These calculated values have been blurred a little, so none is exact

{"compound": "BeO", "system": "+2 state of mobile interstitial Ta, wurtzite, unpaired electrons: 1", "method": "approximate r2SCAN", "energy barrier for diffusion (excluding formation) (within the (0 0 1) plane) [eV]": 1.98}